Formula  Space group  Method  Density of states at the Fermi level [per eV per atom]
Nb3Ba2N  P4132  ML-DFT (r2SCAN)  0.611
Sc8Ge3SeS4  R-3m  ML-DFT (r2SCAN)  0.256